Machine-learning estimates, not calculations

At the ML-r2SCAN+rVV10 level, hexagonal Ru(0001) on top of orthorhombic LaInO3(110) (remark: this method failed a lab check: work of separation) shows a W_sep of 1.69 J/m^2.